Estimates, from a fitted model

Columns: ML-estimated bulk modulus [GPa]; ML-estimated modulus of rigidity [GPa]
HfO 226 130
RbTl0.84Cl2.9Br0.1 [Fm-3m] 15.5 6.6
SrLiF3 79 47
KAlTe2 20.0 12
ZrAg6Mg3C4 102 49
B3FeO6 185 110
TiSiO4 173 90
Sr2CoO2Cu2Se1.94S0.06 70 33
Nb4CaO11 167 50
K2BrClO3 17.0 8
Nb3SnS5.99Se0.01 68 44
TiCrIO6 78 49
Ba2LaTaO6 130 47
Y2S2.99Se0.01 76 32
Gd(FeBi3)4 64 26
SmCaO3 116 57
TiN3 101 62
H3ICl2 6.2 3.2
ScCrO4F 52 29
CoB4 242 160
ErSb4P12 48.9 32
Co3Sn2 150 67
Mn0.7Co0.3O 149 56
Ta3Ga2 194 100
Bi2Se2S 44.0 21
LiDy2MgAs3 60 43
C50N2 [P-4n2] 158 140
Tb2Zr2O7 170 90
Pd2MnFe 138 63
Ho2.6Y0.4Al2Ni6 110 54
Na3Y3AlSbO10 110 56
FeIO [Pmmn] 34.5 19